Br4 Cs1 Cu1 Rb1 (P21/m) by ML-r²SCAN+rVV10 → formation energy -1.4 eV/atom